# Estimates from a network trained on simulations for materials that may not exist (not simulated directly)

Calculations on a neutral O vacancy in Ca3V5O12 (Cmcm) (O-rich) with ML-r2SCAN yield a formation energy of 5.03 eV.

Calculations on a neutral P vacancy in BeCoP2O7 (P-1) (phosphorus-rich environment) with ML-r²SCAN+U yield a formation energy of 11.68 eV.

With ML-r²SCAN+rVV10, we obtain for a neutral Ga vacancy in Ga5As3Se3 (Pmm2) (Ga-rich) a formation energy of 2.88 eV.

With ML-r2SCAN, we obtain for a neutral C vacancy in MgNi3W2C16O16 (Cc) (carbon-rich environment) a formation energy of 0.27 eV.

Calculations on a neutral Fe vacancy in Y2FeSi2 (C2/m) (iron-rich environment) with ML-r2SCAN yield a formation energy of 1.09 eV.

Calculations on a neutral O vacancy in Dy2O2(O2) (P-3m1) (oxygen-rich environment) with ML-r2SCAN yield a formation energy of 0.45 eV.

Calculations on a neutral Ba vacancy in Ba4AgInO (P4mm) (barium-rich environment) with ML-r2SCAN yield a formation energy of 1.33 eV.

With ML-r²SCAN+rVV10, we obtain for a neutral Sr vacancy in Sr8As5Cl (I-4) (strontium-rich environment) a formation energy of 3.75 eV.

Calculations on a neutral N vacancy in Be2Cr4GeAsN3 (P-6m2) (N-rich) with ML-r2SCAN yield a formation energy of 3.13 eV.

With ML-r2SCAN, we obtain for a neutral Ga vacancy in GaPbO2 (R-3m) (gallium-rich environment) a formation energy of 4.29 eV.

With ML-r²SCAN+U, we obtain for a neutral O vacancy in Ga2V4O13 (Ibam) (oxygen-rich environment) a formation energy of 2.55 eV.

With ML-r²SCAN+rVV10, we obtain for a neutral O vacancy in KBaPdNbO6 (F-43m) (oxygen-rich environment) a formation energy of 1.94 eV.

With ML-r2SCAN, we obtain for a neutral Au vacancy in Y2Au4AlSi3 (P-4m2) (gold-rich environment) a formation energy of 0.96 eV.

With ML-r2SCAN, we obtain for a neutral P vacancy in Mn6Rh16P7 (Fm-3m) (phosphorus-rich environment) a formation energy of 3.31 eV.

With ML-r2SCAN, we obtain for a neutral Si vacancy in BaPdSi (P213) (silicon-rich environment) a formation energy of 2.57 eV.

Calculations on a neutral Bi vacancy in SrBiO3 (Pm-3m) (bismuth-rich environment) with ML-r2SCAN yield a formation energy of 2.52 eV.